compound & space group & system & method & result \\
\hline
BiBaAsO6 & P312 & - & ML-r²SCAN & wavenumber ν̃ of the most intense IR line 444 cm⁻¹ \\
NaBa4B3O9 & Ama2 & - & ML-r²SCAN & maximum longitudinal piezoelectric voltage coefficient 24 mV m/N \\
Cu3PtIr2Zr3 & P-62m & - & ML-r²SCAN & smallest eigenvalue of the unscreened plasma frequency tensor 3.05 eV \\
Ti9In2Y & P6_3/mmc & - & ML-r²SCAN & interband part of Im ε(ω) at a photon energy of 0.75 eV 50.9 \\
GeNTe & Cm & - & ML-r²SCAN & maximum effective transverse piezoelectric stress constant of a clamped thin film 0.212 C/m2 \\
Ga2SrPo4 & Cccm & (001) face, from the bulk band edges & ML-HSE & E_vac − E_CBM 3.87 eV \\
PbTi3O7(001) [P2_1/m]/K2HgO2(101) [I4/mmm] junction & - & - & ML-r2SCAN+rVV10 & dipole potential step across the interface 3.16 eV \\
HgRbAt3 & C2/c & - & ML-HSE & predicted smallest direct band-gap energy Eg,dir 1.64 eV \\
RhTb4Sb & F-43m & - & ML-r²SCAN & real part of the dielectric function at 633 nm 4.3 \\
NiSrSi2O6 & C2/c & (010) face, from the bulk band edges & ML-r2SCAN+U & E_vac − E_CBM 2.20 eV \\
La6C2GeS3 & C2/m & - & ML-r²SCAN & ρλ figure of merit along the worst transport axis 181 ×10⁻¹⁶ Ω m² \\
Zn2Na4Ba3GeCl10 & Pnma & - & ML-r²SCAN & energy separation to the next conduction band 0.01 eV \\
Ag2Si2O5 & Ccc2 & - & ML-r²SCAN & electron polaron effective mass 0.89 m_0 \\
BaCaCuSn2 & I-4m2 & - & ML-r²SCAN & rms band velocity at the Fermi level 4.88 ×10⁵ m/s \\
IrNbSi & P2_12_12 & - & ML-r²SCAN & real part of the dielectric function at 633 nm 11.8 \\
InAuZrCa & P4mm & - & ML-r²SCAN & D(EF) 0.62 per eV per atom \\